Estimates, from a fitted model

For each compound: ML-estimated band gap E_g [electronvolts]; ML-estimated volume per atom [Å³]; ML-estimated Debye temperature [kelvin]; ML-estimated highest optical mode frequency [cm-1]
Cr3K3Sb4O15 2.19 14.2 404 820
Sr0.3Li2Ba0.7Nb2S7 (Cmcm) 1.27 21 302 458
KSiNO (Pca21) 5.66 13.7 551 1114
Sn2GaBi3Se8 0.67 27 181 214
MgSe0.01S0.99 5.39 17.6 544 263
Zn0.46Hg0.54Se 0.74 26 185 221
KSmGe0.99Si0.01Se4 2.22 29 180 304
AgRbF2 4.03 18.9 194 276
Tl2RbTeS6 1.97 28 159 398
Li2I6Te 1.67 35 132 252
K2Ge2Mo3Se7 1.47 26 178 327
AgSmP2Te6 0.91 30 155 399
Fe0.3Cu0.7Cr2S4 0.78 17.2 366 391
Pb0.9Ca0.1Se (Pnma) 0.51 29 177 104
Cu0.98Ag1.02ZnSnS4 1.57 21 267 354
Ga1.8Sb0.2S0.15 0.80 22 241 301
K0.1Na1.9Ga2SiSe6 2.88 26 196 452
C0.99N0.01 4.60 6.1 1974 1406
Cu0.93Fe0.07O 1.49 10.6 355 589
Cu3NbS3.28O0.72 2.49 19.4 285 576
Ag4Ba2Ge2H2S9 2.53 22 225 904
HgSbO2N 2.53 17.2 192 1035
Eu0.75Sr0.25CdGeSe4 2.18 27 191 279
K0.9Na2.1LiCrO5 (P-1) 2.41 14.1 359 907